Values estimated by a neural network

Within ML-DFT-r2SCAN, BeRh5Sc2B2 (#127) is found to have a predicted bandgap of 0.00 eV.

Within ML-DFT-r2SCAN, Cu4CoZr6BaF3 (#38) is found to have a predicted bandgap of 0.00 eV.

Within ML-DFT-PBEsol, PtPa (#64) is found to have a predicted bandgap of 0.00 eV.

W12Al2Mn15Ti9 (#12) was studied in ML-DFT-r2SCAN, where its predicted bandgap equals 0.00 eV.